Compound; Symmetry; System; Theory; Remark; Result
Y7Ga3N2; Cmmm; (111) surface plane; ML-DFT-r2SCAN; -; surface energy per unit area 1.2 J/m^2
Rh3PdZn4; P4/mmm; -; ML-DFT-r2SCAN; -; predicted VBM–CBM gap 0.0 eV
InP–AlAs1−xPx (x = 0.3125) heterointerface, pseudomorphic on In0.5Al0.5P(001); -; -; ML-HSE06+SOC; this method failed a lab check; band offset CBM(second layer) − CBM(first layer) 0.1 eV
TiS2(0001)/CuGaS2(110) interface, lattice match 2; -; -; ML-r²SCAN+rVV10 with HSE06 band edges; -; band offset VBM(film) − VBM(substrate) 0.2 eV
Sm3MgNb2NO9; R32; -; ML-r²SCAN, quasi-harmonic to first order; -; mean linear thermal expansion coefficient at 300 K from r2SCAN 10 10⁻⁶/K
magnesium dicarbide; P4_2/mnm; -; an ML model of an optimally tuned hybrid; -; predicted VBM–CBM gap 4.8 eV
KCl(100)/ZnGa2Te4(100) interface; -; -; ML-r²SCAN+rVV10 with HSE06 band edges; -; band offset VBM(film) − VBM(substrate) -1.5 eV
Mn3Cu4Ge2; P-62m; (10-11) surface plane; an ML model of the study of adsorption in HSE06 (starting from r²SCAN's structures); -; E_ad of F using HSE06 -1.1 eV
MgHf2Zn3; P4/mmm; -; ML-DFT-r2SCAN; -; elastic shear modulus 45 GPa
AgUVO6; P2_1/c; F-on-O substitution; an ML model of the study of a defect (r²SCAN, against HSE06's band edges); further charges may be stable; defect formation energy (DFE) with E_F at the center of the band gap, under defect-favoring growth conditions 0.5 eV
V4Zn10GaN8; P-1; -; ML-DFT-r2SCAN; -; elastic shear modulus 64 GPa
Ba3SrMg8S12; Pmc21; -; ML-DFT-r2SCAN; -; E_f -1.9 eV/atom
CaMn(GaO3)2; R-3; (21-31) surface plane; ML-RPBE; -; energy of oxygen adsorption with the revised Perdew–Burke–Ernzerhof (RPBE) functional 2.1 eV
YCuZn; Pnma; (100) surface; ML-DFT-r2SCAN; -; work function 2.7 eV
MgAl4Te7; Pmn2_1; I-on-Te substitution; ML-r²SCAN with HSE06 band edges; further charges may be stable; acceptor level (0/−1) above E_v 2.0 eV
Gd6Ge2Te3Se; C2/m; -; ML-r²SCAN+rVV10; -; E_f -1.6 eV/atom
SrPaAuO5; R3m; -; ML-DFT-r2SCAN; -; E_f -2.6 eV/atom
Fe6Sn2B; Fm-3m; -; ML-DFT-r2SCAN; -; bulk elastic modulus 133 GPa
LaPd3(111)/cubic GeTe(110) stack; -; -; ML-r²SCAN+rVV10; this method failed a lab check; work of separation per unit area 1.7 J/m^2
NaAuBr4; P2_1/c; -; ML-r²SCAN+rVV10; without LO-TO splitting; highest Γ-point phonon frequency 255 cm⁻¹
Bi(0001)–CrB-structured NbB(010) interface; -; -; ML-r²SCAN+rVV10; this method failed a lab check; interface separation energy 2.1 J/m^2
Ag6OsCl12; R-3; -; ML-DFT-HSE06; -; predicted VBM–CBM gap 0.0 eV
TaNb3Te8; P2/m; -; ML-DFT-r2SCAN; -; plasma frequency 2.4 eV
AgScCl4; Cm; -; ML-DFT-r2SCAN; -; E_f -1.8 eV/atom
ZnSe(110)/NaF(100) stack; -; -; ML-r²SCAN+rVV10; this method failed a lab check; work of separation per unit area 0.2 J/m^2
Pt2InGa; C2/m; -; ML-DFT-r2SCAN; -; plasma frequency 5.7 eV
Cs2MnAs2Se6; P2_1/c; -; ML-r²SCAN+rVV10; -; CBM effective mass 1.6 m0
TeC3N2H6S; P-1; Pt-on-N substitution; ML-DFT-HSE06; further charges may be stable; acceptor level (0/−1) above E_v 1.8 eV
V3Rh on GaN(000-1); -; -; ML-DFT-r2SCAN; -; interfacial energy per unit area (γ_int) 1.1 J/m^2
Ti5AlPb2; I4/mcm; -; ML-DFT-r2SCAN; -; predicted VBM–CBM gap 0.0 eV
non-crystalline Te30.7Y9.2O30.1N30.1; -; -; ML-r²SCAN+rVV10; a learned potential made the glass; Young modulus 48 GPa
Cu3Co3Se8; R-3m; -; ML-DFT-r2SCAN; -; Drude plasma frequency calculated with r2SCAN 2.6 eV